| Formula | Method | Remark | Work of separation [J/m²] |
|---|---|---|---|
| NiGe₂N₂S₂ homobilayer | ML-r2SCAN+rVV10 | this method failed a lab check | 0.289 |
| NiTeO₃ homobilayer | ML-r2SCAN+rVV10 | this method failed a lab check | 0.451 |
| HfGeTe₄ homobilayer | ML-r2SCAN+rVV10 | this method failed a lab check | 0.345 |
| bilayer TaMn2Se3 | ML-r2SCAN+rVV10 | this method failed a lab check | 0.331 |
| Bi₂TeSe₂ homobilayer | ML-r2SCAN+rVV10 | this method failed a lab check | 0.291 |
| bilayer CdBr(OH) | ML-r2SCAN+rVV10 | this method failed a lab check | 0.279 |
| GeCr₂S₄ homobilayer | ML-r2SCAN+rVV10 | this method failed a lab check | 0.366 |
| bilayer Hf2PS2 | ML-r2SCAN+rVV10 | this method failed a lab check | 0.324 |
| CoSnS₄ homobilayer | ML-r2SCAN+rVV10 | this method failed a lab check | 0.432 |
| bilayer Au2Se | ML-r2SCAN+rVV10 | this method failed a lab check | 0.372 |
| bilayer LaBr3 | ML-r2SCAN+rVV10 | this method failed a lab check | 0.286 |
| AcTiS₄ homobilayer | ML-r2SCAN+rVV10 | this method failed a lab check | 0.340 |
| VAs₂Te₄ homobilayer | ML-r2SCAN+rVV10 | this method failed a lab check | 0.324 |
| Ta₂AgF₁₂ homobilayer | ML-r2SCAN+rVV10 | this method failed a lab check | 0.259 |
| TeSe₃ homobilayer | ML-r2SCAN+rVV10 | this method failed a lab check | 0.319 |
| InI₃ homobilayer | ML-r2SCAN+rVV10 | this method failed a lab check | 0.185 |
| Bi₂SeTe₂ homobilayer | ML-r2SCAN+rVV10 | this method failed a lab check | 0.296 |
| bilayer SnCAsH3O3 | ML-r2SCAN+rVV10 | this method failed a lab check | 0.229 |
| bilayer ZrNbTe4 | ML-r2SCAN+rVV10 | this method failed a lab check | 0.364 |
| PuS₃ homobilayer | ML-r2SCAN+rVV10 | this method failed a lab check | 0.323 |
| AlGeSe₃ homobilayer | ML-r2SCAN+rVV10 | this method failed a lab check | 0.249 |
| PtI₂ homobilayer | ML-r2SCAN+rVV10 | this method failed a lab check | 0.313 |
| MnO homobilayer | ML-r2SCAN+rVV10 | this method failed a lab check | 0.434 |
| bilayer InSnTe | ML-r2SCAN+rVV10 | this method failed a lab check | 0.245 |
| bilayer Ta2NiS6 | ML-r2SCAN+rVV10 | this method failed a lab check | 0.328 |
| ThTe₂ homobilayer | ML-r2SCAN+rVV10 | this method failed a lab check | 0.255 |
| Mn₂Lu₂Se₅ homobilayer | ML-r2SCAN+rVV10 | this method failed a lab check | 0.326 |
| bilayer VS | ML-r2SCAN+rVV10 | this method failed a lab check | 0.403 |
| bilayer Zr2PI2 | ML-r2SCAN+rVV10 | this method failed a lab check | 0.291 |
| RhPSe₄ homobilayer | ML-r2SCAN+rVV10 | this method failed a lab check | 0.288 |
| NiAs₂O₄ homobilayer | ML-r2SCAN+rVV10 | this method failed a lab check | 0.341 |